Surrogate-model predictions

With ML-predicted r2SCAN+rVV10, we obtain for cubic TbNiSb(110) covered by TiO$_2$(110) (P4$_2$/mnm) a work of separation of 1.7 J/m².

With ML-predicted r2SCAN+rVV10, we obtain for orthorhombic K$_2$Se$_3$(110) covered by orthorhombic InSbS$_3$(001) a work of separation of 0.3 J/m².

With ML-predicted r2SCAN+rVV10, we obtain for fcc Cu(110) covered by CrB-type NiB(110) a work of separation of 3 J/m².

With ML-predicted r2SCAN+rVV10, we obtain for Cmcm NiB(010) on P6/mmm YSi2(11-20) a work of separation of 2 J/m².

With ML-predicted r2SCAN+rVV10, we obtain for cubic Ge(100) covered by rhombohedral HgIn(01-12) (remark: this method failed a lab check: work of separation) a work of separation of 1.4 J/m².

With ML-predicted r2SCAN+rVV10, we obtain for cubic TiPtSn(100) covered by cubic TmMg(100) (remark: this method failed a lab check: work of separation) a work of separation of 3 J/m².

Calculations on anti-PbCl2-type Cs$_2$S(100) covered by orthorhombic Pd$_7$Se$_4$(010) with ML-predicted r2SCAN+rVV10 (remark: this method failed a lab check: work of separation) yield a work of separation of 0.7 J/m².

Calculations on hexagonal YCu$_5$(0001) covered by NaCl-type ThGe(100) with ML-predicted r2SCAN+rVV10 yield a work of separation of 2.4 J/m².

With ML-predicted r2SCAN+rVV10, we obtain for orthorhombic CaTi$_2$O$_4$(001) covered by cubic YB$_{12}$(110) a work of separation of 2.5 J/m².

With ML-predicted r2SCAN+rVV10, we obtain for β-YSF(0001) covered by trigonal HfS$_2$(0001) a work of separation of 0.2 J/m².

Calculations on Pnnm CuSe2(010) on Fd-3m Si(111) with ML-predicted r2SCAN+rVV10 (remark: this method failed a lab check: work of separation) yield a work of separation of 1.8 J/m².

With ML-predicted r2SCAN+rVV10, we obtain for cubic BP(100) covered by CrB-type NiB(010) (remark: this method failed a lab check: work of separation) a work of separation of 2.7 J/m².

Calculations on PbFCl-type CaHBr(001) covered by rhombohedral SrCN$_2$(11-20) with ML-predicted r2SCAN+rVV10 yield a work of separation of 0.3 J/m².

Calculations on hexagonal TaB$_2$(0001) covered by WC-type MoP(10-10) with ML-predicted r2SCAN+rVV10 yield a work of separation of 4.3 J/m².

With ML-predicted r2SCAN+rVV10, we obtain for Fm-3m HoAs(100) on R-3m RbLuSe2(11-20) (remark: this method failed a lab check: work of separation) a work of separation of 0.7 J/m².

Calculations on P-3m1 Mg3Nb6O11(11-20) on Fm-3m SrO(100) with ML-predicted r2SCAN+rVV10 yield a work of separation of 1.2 J/m².